{"formula": "orthorhombic MoCu3O5", "sg": "Cmcm", "xc": "ML-r2SCAN+U", "maximum local moment m_max [μB]": 0.7}
{"formula": "orthorhombic TiMnAs2", "sg": "Pmn2_1", "xc": "ML-DFT-r2SCAN", "maximum local moment m_max [μB]": 3.8}